compound  symmetry  system  theory  formation energy E_f [eV]
hexagonal CdLiBO3  -  neutral cadmium vacancy, cadmium chemical potential at its upper limit  ML-r2SCAN+U  5.78
LaHf6N9 (lanthanum hafnium nitride)  P-31m, No. 162  neutral nitrogen vacancy, nitrogen chemical potential at its upper limit  ML-DFT-PBEsol  3.48